ML-r2SCAN gives Ba2Rh2Zn3 (space group C2/m) a formation energy per atom of -0.4 eV per atom.

ML-r2SCAN+rVV10 gives tetragonal KN$_{3}$(001) grown on cubic Lu$_{2}$Sn$_{2}$O$_{7}$(110) (remark: this method failed a lab check) a work of separation W$_{sep}$ of 0.7 J/m2.

ML-HSEsol predicts that Mg$_{24}$Zn$_{7}$BaTe$_{32}$ (magnesium zinc barium telluride) (space group #215) has an estimated energy band gap of 2.7 eV.

ML-r2SCAN+rVV10 predicts that tetragonal Zr$_{9}$S$_{2}$(101) grown on orthorhombic Sr$_{2}$Ta$_{2}$O$_{7}$(010) (remark: this method failed a lab check) has a work of separation W$_{sep}$ of 1.9 J/m2.

an ML model of a dielectric-dependent hybrid + spin-orbit coupling gives the β-Ga$_{2}$O$_{3}$/β-Al$_{0.75}$In$_{0.5}$Ga$_{0.75}$O$_{3}$ heterojunction grown on β-Al$_{0.5}$Ga$_{1.5}$O$_{3}$(001) (remark: this method failed a lab check) a CBO (β-Al$_{0.75}$In$_{0.5}$Ga$_{0.75}$O$_{3}$ − β-Ga$_{2}$O$_{3}$) of 0.0 eV.

ML-DD-RSH-CAM gives an indium-on-calcium antisite defect (InCa) in Ca$_{3}$In$_{2}$N$_{4}$ (calcium indium nitride) (space group #15) (remark: further charges may be stable) an ε(+1/0) − E$_{v}$ of 2.1 eV.

ML-r2SCAN predicts that TaSi (space group P4/nmm) has a shear modulus G of 118 GPa.

ML-r2SCAN on a learned potential's paths predicts that diffusion of interstitial silver in Al$_{2}$Cu$_{7}$Ag intermetallic (space group #31) (path: the easiest) has a migration energy ΔE$_{m}$ of 0.1 eV.